formula; symmetry; system; theory; remark; result
Y3LaP4; Cmmm; -; ML-r²SCAN+rVV10; -; estimated energy gap 0.0 eV
GeWO4; Cmmm; -; ML-r²SCAN; -; formation energy per atom -1.9 eV atom⁻¹
Nb2Zr2GeSi; P4mm; -; ML-r²SCAN; -; plasma frequency 4.0 eV
MoSnSr5Se6S3; C2/m; (001) facet; an ML model of the study of adsorption in HSE06+D4 (starting from r²SCAN+rVV10's structures); -; CO adsorption energy (HSE06+D4) -0.5 eV
TaGeSi; Pnma; (102) facet; ML-r²SCAN; -; surface formation energy 1.6 J m⁻²
SrCaMg2B4O10; P21; at 300 K; ML-r²SCAN; -; phonon thermal conductivity of the isotopically pure crystal 1.9 W/m·K
Ga5CoTi; P4/mbm; (310) facet; ML-RPBE; -; E_ads(H) from RPBE -0.2 eV
TlNi2GeO3(AsO4); P-3; at 300 K; ML-r²SCAN+U; -; phonon thermal conductivity of the isotopically pure crystal 2.7 W/m·K
HfNi2Si2–AlSb(001) interface; -; -; ML-r²SCAN; -; specific interfacial energy 1.2 J m⁻²
1L-MoTe2 with a La0.8Ti0.2O1.6 overlayer; -; -; ML-r²SCAN with hybrid band edges; "a learned potential made the glass; this method failed a lab check"; conduction-band offset ΔEc (La0.8Ti0.2O1.6 minus MoTe2) 3.1 eV
SrZn3Ti4O12; Im-3; O migration by the interstitial mechanism, charge: 2, path: the easiest; ML-r²SCAN on a learned potential's paths; -; migration barrier Em 0.8 eV
Pb4Hg2Cs; Cmmm; (110) facet; ML-r²SCAN; -; r2SCAN-calculated adsorption energy E_ads for OOH 3.3 eV
ZnCdNi; Imma; (101) facet; ML-BEEF-vdW, on RPBE's structures; -; BEEF-vdW adsorption energy of CO -1.5 eV
Tl(0001)/1L-HfS2 junction; -; -; ML-r²SCAN+rVV10 with HSE06 band edges; this method failed a lab check; n-type SBH 0.2 eV
Rh(001) bonded to WO3(−101) (monoclinic tungsten trioxide type); -; -; ML-r²SCAN+rVV10 with HSE06 band edges; -; n-type SBH 0.1 eV
VCa2N3; Imm2; temperature: 300; ML-r²SCAN; -; κL (avg., isotopically pure, 300 K, r2SCAN-BTE) 8 W/m·K
BiYPI3; P3; -; ML-r²SCAN+rVV10; -; bulk modulus 15 GPa
Al(001) on ZrSiO4(100) (zircon structure); -; -; ML-r²SCAN+rVV10 with HSE06 band edges; -; n-type SBH 1.5 eV
strontium metaborate; C2; (20-3) facet; ML-r²SCAN; -; valence band maximum below the vacuum level 6.2 eV
Zr3Ge9H10O3F; P-1; -; ML-r²SCAN+rVV10; -; average electron effective mass 0.9 m₀
Rh(111) on Ti-ended Ti5Si3(10−11) (Mn5Si3 structure); -; -; ML-r²SCAN+rVV10; this method failed a lab check; ideal work of separation 5.2 J m⁻²
La2NTeF; I-4m2; at T = 300 K; ML-r²SCAN; -; phonon thermal conductivity of the isotopically pure crystal 4 W/m·K
Ca5Sr10Se12S3; P-1; -; ML-r²SCAN+rVV10; -; mh 1.0 m₀
PdP2O6; Pmna; neutral P vacancy, P-rich regime; ML-r²SCAN; -; E_form 10.6 eV